Surrogate-model predictions for known or invented materials (not calculations).

rubidium copper selenide (RbCuSe) (P-6m2), Se-on-Cu antisite defect ($\mathrm{Se_{Cu}}$), optimal growth conditions for forming the defect; ML-r²SCAN+rVV10 with HSE06 band edges (remark: further charges may be stable); midgap formation energy 1.3 eV
Fm-3m Cu(100) on R3m GeTe(11-20); ML-r²SCAN+rVV10 (remark: this method failed a lab check); interface separation energy 1.7 J m-2